Machine-learning estimates, not calculations

Y(0001) bonded to BeAl2O4(100) was studied in estimated r²SCAN+rVV10 (remark: this method failed a lab check: a work of adhesion's change between two substrates), where its interfacial cleavage energy equals 2.48 J/m^2.
Within estimated r²SCAN+rVV10, P-3m1 Co2AlSi2(0001) on Fm-3m LaSb(100) is found to have a work of separation (WoS) of 1.51 J/m^2.
Within estimated r²SCAN+rVV10, BaCl2(100) (Pnma) with a TiSi2(111) (Fddd) overlayer (remark: this method failed a lab check: work of separation) is found to have a work of separation (WoS) of 0.33 J/m^2.
Within estimated r²SCAN+rVV10, TiAlN2(001) (P4/mmm) [rock salt (100)] with an YSe(100) (Fm-3m) overlayer is found to have a work of separation (WoS) of 0.94 J/m^2.
Within estimated r²SCAN+rVV10, RuSi(110) (P213) with a ScSi(010) (Cmcm) overlayer (remark: this method failed a lab check: work of separation) is found to have a work of separation (WoS) of 3.03 J/m^2.
Within estimated r²SCAN+rVV10, Fm-3m Co(111) on P4/nmm ZrSiS(001) is found to have a work of separation (WoS) of 1.83 J/m^2.
MnGa(001) (P4/mmm) with a Nb6C5(110) (C2/m) overlayer was studied in estimated r²SCAN+rVV10, where its work of separation (WoS) equals 3.92 J/m^2.
Within estimated r²SCAN+rVV10, LiNbO2(0001) (P63/mmc) with an Ag2SO4(001) (Fddd) overlayer is found to have a work of separation (WoS) of 1.08 J/m^2.